Compound; Theory; Remark; Threshold voltage shift [V]
amorphous SiO2/HfO2 with an oxide layer of 75% Y and 25% Sm; ML-r2SCAN meta-GGA; "a learned potential made the glass; this method failed a lab check; the HfO2 is largely crystalline"; -0.42